# Predictions of a model fitted to DFT for real and hypothetical materials (not calculations)

| Crystal | Symmetry | System | Theory | Remark | Result |
|---|---|---|---|---|---|
| monoclinic Sr5YS6 | C2/m | (001) surface | ML-r²SCAN+rVV10 | - | vacuum work function 2.78 eV |
| monolayer HfSe2 on TaN(110) | - | - | ML-r²SCAN+rVV10 | - | unrelaxed work of adhesion 1.58 J/m^2 |
| tin monosulfide monolayer/cadmium (0001) | - | - | ML-r²SCAN+rVV10 with HSE06 band edges | this method failed a lab check | n-type barrier height 0.73 eV |
| monoclinic MgIn4Ca2Se | P2/m | neutral V_In center, In-rich regime | ML-r²SCAN+rVV10 | - | formation enthalpy 0.66 eV |
| Dy2Pt2Pb | P4/mbm | - | ML-r²SCAN | - | incompressibility 107 GPa |
| PtGa2/gallium arsenide (110) Schottky junction | - | - | ML-r²SCAN | - | specific interfacial energy 0.92 J/m^2 |
| germanium selenide monolayer/nickel monoaluminide (110) | - | - | ML-r²SCAN+rVV10 | - | unrelaxed work of adhesion 1.50 J/m^2 |
| a-Sb0.39Te0.38Ge0.23 | - | - | ML-r²SCAN+rVV10 | a learned potential made the glass | E 27.7 GPa |